Neural-network predictions for known or invented materials (not simulated directly)

With ML-r2SCAN with HSE06 band edges, we obtain for a film of PdTe on 6H-SiC(0001) (remark: this method failed a lab check) an electron injection barrier of 1.0 eV. With ML-r2SCAN with HSE06 band edges, we obtain for a film of Sc3RuC4 on Si(110), with interfacial H (remark: this method failed a lab check) an electron injection barrier of 0.4 eV. With ML-r2SCAN with HSE06 band edges, we obtain for a film of YPt3 on CdSe(000-1) (remark: this method failed a lab check) an electron injection barrier of 0.0 eV. Calculations on a film of VPt on ZnO(000-1) with ML-r2SCAN with HSE06 band edges (remark: this method failed a lab check) yield an electron injection barrier of 0.3 eV. With ML-r2SCAN with HSE06 band edges, we obtain for a film of CuAl2 on ZnO(000-1) (remark: this method failed a lab check) an electron injection barrier of -0.2 eV. With ML-r2SCAN with HSE06 band edges, we obtain for PdGa on BeTe(001) (remark: this method failed a lab check) an electron injection barrier of 1.8 eV. Calculations on VB2 on AlGaN2(10-10) with ML-r2SCAN with HSE06 band edges (remark: this method failed a lab check) yield an electron injection barrier of 1.7 eV. With ML-r2SCAN with HSE06 band edges, we obtain for a film of ScGe on Si(111) (remark: this method failed a lab check) an electron injection barrier of 0.3 eV. With ML-r2SCAN with HSE06 band edges, we obtain for a film of Pt3Si on diamond(111) (remark: this method failed a lab check) an electron injection barrier of 4.4 eV. Calculations on a film of PtTe2 on GaP(001) with ML-r2SCAN with HSE06 band edges (remark: this method failed a lab check) yield an electron injection barrier of 1.3 eV. With ML-r2SCAN with HSE06 band edges, we obtain for WB2 on β-Ga2O3(100) (remark: this method failed a lab check) an electron injection barrier of 0.3 eV. Calculations on a film of IrGa on diamond(001) with ML-r2SCAN with HSE06 band edges (remark: this method failed a lab check) yield an electron injection barrier of 4.7 eV. Calculations on ZrNi on Si(110), with segregated As with ML-r2SCAN with HSE06 band edges (remark: this method failed a lab check) yield an electron injection barrier of 0.3 eV. With ML-r2SCAN with HSE06 band edges, we obtain for a film of α-FeSi2 on AlGaN2(000-1) (remark: this method failed a lab check) an electron injection barrier of 0.4 eV. Calculations on PtIn2 on β-Ga2O3(100) with ML-r2SCAN with HSE06 band edges (remark: this method failed a lab check) yield an electron injection barrier of 0.5 eV. Calculations on a film of ScH2 on AlGaAs2(001) with ML-r2SCAN with HSE06 band edges (remark: this method failed a lab check) yield an electron injection barrier of 0.7 eV. With ML-r2SCAN with HSE06 band edges, we obtain for a film of Hf2Ga3 on Ge(111) (remark: this method failed a lab check) an electron injection barrier of 0.5 eV. With ML-r2SCAN with HSE06 band edges, we obtain for a film of VRh3 on AlGaN2(000-1) (remark: this method failed a lab check) an electron injection barrier of 1.9 eV. With ML-r2SCAN with HSE06 band edges, we obtain for CaAu5 on InGaAs2(001) (remark: this method failed a lab check) an electron injection barrier of -0.2 eV. With ML-r2SCAN with HSE06 band edges, we obtain for a film of ScSn2 on Ge(001) (remark: this method failed a lab check) an electron injection barrier of 0.2 eV. With ML-r2SCAN with HSE06 band edges, we obtain for a film of YPb2 on AlN(000-1) (remark: this method failed a lab check) an electron injection barrier of 2.5 eV. Calculations on a film of YZn12 on InGaAs2(001) with ML-r2SCAN with HSE06 band edges (remark: this method failed a lab check) yield an electron injection barrier of -0.2 eV. With ML-r2SCAN with HSE06 band edges, we obtain for Ca2N on CdSe(0001) (remark: this method failed a lab check) an electron injection barrier of -0.5 eV. Calculations on YAu on SiGe(001) with ML-r2SCAN with HSE06 band edges (remark: this method failed a lab check) yield an electron injection barrier of 0.3 eV. With ML-r2SCAN with HSE06 band edges, we obtain for a film of TiAl3 on AlN(10-10) (remark: this method failed a lab check) an electron injection barrier of 2.4 eV. Calculations on a film of ZrCu5 on InAlAs2(110) with ML-r2SCAN with HSE06 band edges (remark: this method failed a lab check) yield an electron injection barrier of 0.4 eV. With ML-r2SCAN with HSE06 band edges, we obtain for a film of Zr2Ag on GaN(000-1) (remark: this method failed a lab check) an electron injection barrier of 0.3 eV. With ML-r2SCAN with HSE06 band edges, we obtain for a film of La2Sb on Si(111), with interfacial S (remark: this method failed a lab check) an electron injection barrier of 0.4 eV. Calculations on a film of ScRh on β-Ga2O3(010) with ML-r2SCAN with HSE06 band edges (remark: this method failed a lab check) yield an electron injection barrier of 0.0 eV. Calculations on a film of Pd2Ga on ZnTe(001) with ML-r2SCAN with HSE06 band edges (remark: this method failed a lab check) yield an electron injection barrier of 1.3 eV. With ML-r2SCAN with HSE06 band edges, we obtain for a film of PtAl2 on diamond(111) (remark: this method failed a lab check) an electron injection barrier of 4.5 eV. Calculations on NbPt2 on diamond(001) with ML-r2SCAN with HSE06 band edges (remark: this method failed a lab check) yield an electron injection barrier of 4.2 eV.